Surrogate-model predictions

film of TbHg(100) on BaZrN₂(001) by ML-predicted r²SCAN+rVV10 (remark: this method failed a lab check: work of separation) => work of separation 1.4 J/m²
Cmcm TaB(010) on Pnma GeSe(100) by ML-predicted r²SCAN+rVV10 (remark: this method failed a lab check: work of separation) => work of separation 2.95 J/m²
P2/c ScNbO4(010) on Pnma Ca2Sn(100) by ML-predicted r²SCAN+rVV10 => work of separation 1.19 J/m²
film of ZrW₂(110) on LiPd(10-10) by ML-predicted r²SCAN+rVV10 => work of separation 3.85 J/m²
Au(001) in contact with GeO₂(101) (rutile type) by ML-predicted r²SCAN+rVV10 (remark: this method failed a lab check: a work of adhesion's change between two substrates) => work of separation 0.89 J/m²
film of MnPt(001) on FeB(210) by ML-predicted r²SCAN+rVV10 => work of separation 3.98 J/m²
film of CuSe₂(010) on K₃OI(100) by ML-predicted r²SCAN+rVV10 (remark: this method failed a lab check: work of separation) => work of separation 0.87 J/m²
film of YZn(110) on Mo₃Si(100) by ML-predicted r²SCAN+rVV10 => work of separation 3.23 J/m²
film of NiAl(110) on NbSe₂(0001) by ML-predicted r²SCAN+rVV10 => work of separation 1.14 J/m²
film of In(110) on Cs₂S(100) by ML-predicted r²SCAN+rVV10 (remark: this method failed a lab check: work of separation) => work of separation 0.35 J/m²
Co(0001) on Nb2C(0001) (anti-CdI2 structure) by ML-predicted r²SCAN+rVV10 (remark: this method has passed no lab check, and failed one on pairs that react) => work of separation 5.18 J/m²
film of MgTe₂(100) on Lu₂Ti₂O₇(100) by ML-predicted r²SCAN+rVV10 => work of separation 0.89 J/m²